yeah Mo3Pb4.8Be2.2 has an ML-estimated elastic constant C12 of 65 GPa